## amorphous Nb38Ge32Si16Ta14 oxide
ML-r2SCAN meta-GGA results
remark: a learned potential made the glass
zero-frequency dielectric constant: 10.9